Surrogate-model predictions

rutile SnO2 in P42/mnm, Ba on Sn's site next to a vacancy of Sn
functional: ML-estimated DFT-HSE06
remark: shallow levels aren't counted
(-1/-2) defect level above the top of the valence band: 1.8 eV

cubic yttrium(III) oxide in Ia-3, F_O-Cl_O
functional: estimated DFT-HSE06
remark: shallow levels aren't counted
(+2/0) defect level above the top of the valence band: 4.7 eV

sinoite (disilicon dinitride oxide), Ni_i-Fe_Si
functional: ML-DFT-HSE06
remark: shallow levels aren't counted
(-1/-2) defect level above the top of the valence band: 4.71 eV

monoclinic hafnium dioxide in P21/c, K_i-Sc_Hf
functional: surrogate DFT-HSE06
remark: shallow levels aren't counted
(+1/0) defect level above the top of the valence band: 0.36 eV

cubic scandium(III) oxide, P_O-La_Sc
functional: ML-estimated DFT-HSE06
remark: shallow levels aren't counted
(+7/+5) defect level above the top of the valence band: 0.96 eV

aluminium nitride, complex of interstitial vanadium and carbon on the aluminum site
functional: ML-DFT-HSE06
remark: shallow levels aren't counted
(+1/0) defect level above the top of the valence band: 2.94 eV

sapphire (aluminium oxide), Lu_Al-La_Al
functional: surrogate DFT-HSE06
remark: shallow levels aren't counted
(0/-1) defect level above the top of the valence band: 7.93 eV

A-lanthanum(III) oxide, H_i-Zn_La
functional: ML-estimated DFT-HSE06
remark: shallow levels aren't counted
(+2/+1) defect level above the top of the valence band: 0.62 eV

zinc(II) oxide, Li_i-H_i
functional: ML-predicted DFT-HSE06
remark: shallow levels aren't counted
(+2/0) defect level above the top of the valence band: 2.52 eV

gallium(III) nitride, Ga_i-Na_Ga
functional: ML-DFT-HSE06
remark: shallow levels aren't counted
(+2/+1) defect level above the top of the valence band: 0.1 eV

c-boron monoarsenide, C_As-Ag_B
functional: ML-predicted DFT-HSE06
remark: shallow levels aren't counted
(+1/0) defect level above the top of the valence band: 0.02 eV

α-quartz silicon dioxide in P3221, Se_O-Cu_Si
functional: surrogate DFT-HSE06
remark: shallow levels aren't counted
(-2/-3) defect level above the top of the valence band: 5.61 eV